At the ML-r²SCAN+U, with HSE06's ε∞ level, Sr2Gd2Cu2Ti2O11 [P21] shows a static permittivity of 34.8.
At the ML-r²SCAN+rVV10 level, monolayer phosphorene on a Ni(100) electrode shows a unrelaxed work of separation of 4.22 J/m².